A fitted model's guesses for known or invented materials.

Task: estimate the ML-r²SCAN with HSE06 band edges result for ScCo/F-terminated diamond(110) (remark: this method failed a lab check).
Answer: n-type barrier height 1.3 eV

Q: What does ML-r2SCAN give for ScRh2B4 (Immm)?
A: The free-carrier plasma frequency is 4.0 eV.